Surrogate-model predictions

According to ML-estimated r2SCAN+rVV10, I4/mcm Ni2B(101) on P4/mmm MnPd(001) has a work of separation of 3.9 J/m^2.
At the ML-estimated r2SCAN+rVV10 level, a PbSe(111)/AlSb(111)B stack shows a work of separation of 1 J/m^2.
At the ML-estimated r2SCAN+rVV10 level, Pm-3n V3Ge(110) on P21/m TiS3(10-1) (remark: this method failed a lab check: work of separation) shows a work of separation of 4.8 J/m^2.
According to ML-estimated r2SCAN+rVV10, Pt(001) in contact with Ti-terminated CaTiO₃(010) (remark: this method failed a lab check: a work of adhesion's change between two substrates) has a work of separation of 1.4 J/m^2.